GaSb₀.₁₈₇₅As₀.₈₁₂₅/Al₀.₅Ga₀.₅As₀.₅P₀.₅ heterojunction on GaAs(110) | ML-HSE06 + SOC | estimated band gap Eg of Al₀.₅Ga₀.₅As₀.₅P₀.₅ 1.96 eV
Sc₂Rh₃Ru [P4/mmm] | ML-DFT (r2SCAN) | elastic constant C66 82.7 GPa
SrCaLu2O5 [P1], at 300 K | ML-DFT (r2SCAN) | percentage of κ_lat carried by phonon coherences 12.6
Ti₃TeSe₆ [P3̄m1] | ML-r2SCAN+rVV10 | transverse acoustic velocity 1.93 km/s